Neural-network predictions for real and hypothetical materials

Q: What does ML-r²SCAN+rVV10 give for amorphous Al69P20Si11 oxide (remark: a learned potential made the glass)?
A: The formation energy per atom (E_form) is -3.00 eV/atom.

Q: What does ML-r²SCAN+rVV10 give for amorphous Ti62Ge22W16 oxide (remark: a learned potential made the glass)?
A: The formation energy per atom (E_form) is -2.72 eV/atom.